Estimates, from a fitted model

<!-- K3Pt2S6 ML-estimated bulk modulus: 24.9 GPa -->